* CoV5W6 (space group Immm): ML-r2SCAN meta-GGA interband ε2 (2 eV) 26.8
* Sn4PtCu2 (space group R-3m): ML-r2SCAN meta-GGA interband ε2 (2 eV) 23.1
* Al3ZnFe4Cu5Si3 (space group I4/mmm): ML-r2SCAN meta-GGA interband ε2 (2 eV) 18.5
* RhGa5 (space group Fddd): ML-r2SCAN meta-GGA interband ε2 (2 eV) 26.6
* Ag6MnBi2 (space group P-62m): ML-r²SCAN+rVV10 interband ε2 (2 eV) 21.6
* MgRh8Ga2 (space group C2/m): ML-r2SCAN meta-GGA interband ε2 (2 eV) 31.8
* Ba2CaPt4In3 (space group P-4m2): ML-r2SCAN meta-GGA interband ε2 (2 eV) 10.6
* Ta2Co6B (space group Pmm2): ML-r2SCAN meta-GGA interband ε2 (2 eV) 32.5
* La4ZnAl3 (space group P4/mmm): ML-r2SCAN meta-GGA interband ε2 (2 eV) 24.5
* ordered Y2AlSn1.5Ge1.5Pd4 (space group P-4m2): ML-r2SCAN meta-GGA interband ε2 (2 eV) 10.8
* Ba3PtSc4 (space group C2/m): ML-r2SCAN meta-GGA interband ε2 (2 eV) 12.7
* Nb6In7 (space group P21): ML-r2SCAN meta-GGA interband ε2 (2 eV) 23.2
* Mg3Pt4Mn2 (space group P31m): ML-r2SCAN meta-GGA interband ε2 (2 eV) 17.1
* Zr2PZnO (space group Cmmm): ML-r2SCAN meta-GGA interband ε2 (2 eV) 16.6
* YPdGe (space group I4/mmm): ML-r2SCAN meta-GGA interband ε2 (2 eV) 12.4
* TaRh4Ru (space group F-43m): ML-r2SCAN meta-GGA interband ε2 (2 eV) 32.7
* Y2Mg3Sc4P9 (space group P-42m): ML-r2SCAN meta-GGA interband ε2 (2 eV) 7.8
* Ta2Mg5 (space group P4/mbm): ML-r2SCAN meta-GGA interband ε2 (2 eV) 24.2
* Sr6Ag5 (space group Immm): ML-r2SCAN meta-GGA interband ε2 (2 eV) 5.39
* Ru2B3 (space group P63/mmc): ML-r2SCAN meta-GGA interband ε2 (2 eV) 13.1
* YBZr2As4 (space group Pmma): ML-r2SCAN meta-GGA interband ε2 (2 eV) 13.9
* Ca2Zn (space group I4/mmm): ML-r2SCAN meta-GGA interband ε2 (2 eV) 5.18
* CaAl2Si2 (space group I41/amd): ML-r2SCAN meta-GGA interband ε2 (2 eV) 16.3
* RuNiMg2 (space group I4/mmm): ML-r2SCAN meta-GGA interband ε2 (2 eV) 16.4